Estimated by a model fitted to DFT

| Compound | Functional | Remark | W_sep [J m-2] |
|---|---|---|---|
| HfRu (100) [Pm3̄m]/Sr₃Ti₂O₇ (001) [I4/mmm] | ML-r2SCAN+rVV10 | this method failed a lab check: work of separation | 1.46 |
| ZrGe (001) [Pnma]/ZrTe₅ (010) [Cmcm] | ML-r2SCAN+rVV10 | - | 1.04 |
| YIr₂ (111) [Fd3̄m]/BaMg₂As₂ (0001) [P3̄m1] | ML-r2SCAN+rVV10 | this method failed a lab check: work of separation | 2.14 |
| LaOS (110) [Cmce]/CaAgAs (101̄0) [P6̄2m] | ML-r2SCAN+rVV10 | - | 1.43 |
| InP (100) [F4̄3m]/Ba₂PbO₄ (001) [I4/mmm] | ML-r2SCAN+rVV10 | - | 0.99 |
| Cr (110) on top of rock salt-type KCl (001) | ML-r2SCAN+rVV10 | this method failed a lab check: a work of adhesion's change between two substrates | 0.5 |
| Co₃O₄ (100) [Fd3̄m]/OsP₂ (101) [Pnnm] | ML-r2SCAN+rVV10 | - | 2.69 |
| TiSi₂ (021) [Cmcm]/NbN (100) [Fm3̄m] | ML-r2SCAN+rVV10 | - | 1.75 |